Estimates, from a fitted model

For each compound: ML-estimated shear modulus [GPa]; ML-estimated thermal conductivity k [W/(cm K)]; ML-estimated atomic volume [Å³]
KBaF3 is 19.4, 0.0242, 20
Cr$_{0.6}$V$_{0.4}$B$_{5.9}$ is 200, 0.187, 7.6
TlV2C is 82, 0.234, 13.6
NdInNi4 is 47.4, 0.158, 15.1
FeAs$_2$NO$_7$ is 25.6, 0.0325, 14.1
Nd$_2$BaGa$_2$O$_7$ is 73, 0.0265, 13.4
K2P4Se2O15 is 18.3, 0.0204, 14.2
Sn$_2$BiO$_{0.03}$Sb$_{0.97}$ is 19.8, 0.168, 30